Estimated by a model fitted to DFT

Q: What does ML-r2SCAN+rVV10 give for rhombohedral NaInSe₂(011̄2) deposited on trigonal MgI₂(0001)?
A: The interfacial work of separation is 0.2 J/m².

Task: estimate the ML-r2SCAN+rVV10 result for the Ta-terminated Ta₂N(0001)–Pd(001) interface (remark: this method has passed no lab check, and failed one on pairs that react).
Answer: interfacial work of separation 6 J/m²

Task: estimate the ML-r2SCAN+rVV10 result for the B-terminated MgB₂(101̄4)–Na(110) interface (remark: this method has passed no lab check, and failed one on pairs that react).
Answer: interfacial work of separation 1.1 J/m²

Task: estimate the ML-r2SCAN+rVV10 result for orthorhombic SrN₆(011) deposited on rhombohedral NaErS₂(101̄4).
Answer: interfacial work of separation 0.4 J/m²

Task: estimate the ML-r2SCAN+rVV10 result for C2/c BiO2(100) on Fddd BaAu2P4(001).
Answer: interfacial work of separation 1.3 J/m²

Q: What does ML-r2SCAN+rVV10 give for hexagonal La(0001) deposited on hexagonal MoSe₂(0001) (remark: this method failed a lab check: work of separation)?
A: The interfacial work of separation is 1.3 J/m².

Task: estimate the ML-r2SCAN+rVV10 result for P-6m2 ZrTe(10-10) on F-43m BP(110) (remark: this method failed a lab check: work of separation).
Answer: interfacial work of separation 0.3 J/m²

Task: estimate the ML-r2SCAN+rVV10 result for Pm-3m RuAl(100) on I4/mmm VNi3(001).
Answer: interfacial work of separation 5.8 J/m²

Q: What does ML-r2SCAN+rVV10 give for hexagonal GaN(101̄0) deposited on trigonal CaMg₂Bi₂(101̄1)?
A: The interfacial work of separation is 0.9 J/m².

Q: What does ML-r2SCAN+rVV10 give for α-Ti₃AlC₂(0001) deposited on α-B₆O(011̄2) (remark: this method failed a lab check: work of separation)?
A: The interfacial work of separation is 4.4 J/m².

Task: estimate the ML-r2SCAN+rVV10 result for orthorhombic V₃B₄(112) deposited on bcc Ta(110).
Answer: interfacial work of separation 5.7 J/m²

Q: What does ML-r2SCAN+rVV10 give for wurtz-stannite Cu₂HgSiSe₄(010) deposited on wurtzite-stannite Cu₂MgSiSe₄(010)?
A: The interfacial work of separation is 0.7 J/m².